A fitted model's guesses:

ML-r2SCAN run on Rh2Pt5Ge(2 0 1) surface (Pbam) finished: E_surf = 1.6 J m-2
ML-r²SCAN+rVV10 run on Y16InIr3Se2S6 (P1) finished: bulk modulus K = 78 GPa
ML-r²SCAN+rVV10 run on Na7CuCl8 (P-3m1) finished: effective mass (holes) = 16 m_e
ML-r²SCAN+rVV10 with HSE06 band edges run on CuZn(110)/orthorhombic perovskite-structured LaScO3(001) stack finished: barrier height Φ_Bn = 2.5 eV
ML-r²SCAN+rVV10 with HSE06 band edges run on P4/mmm FePt(101)/I-42d MgGeP2(101) Schottky contact (remark: this method failed a lab check) finished: barrier height Φ_Bn = 1.1 eV
ML-r2SCAN run on La6IrPt2(21-30) surface (P-62m) finished: E_surf = 0.8 J m-2
ML-r²SCAN+rVV10 with HSE06 band edges run on F-43m ErAuSn(110) on Pnma La2TiO5(100), lattice match 2 (remark: 4f levels left out) finished: valence band offset E_v(ErAuSn) − E_v(La2TiO5) = 4.2 eV
ML-r2SCAN run on CoN2Se6 (P-3m1), (01-14) surface finished: E_surf = 0.1 J m-2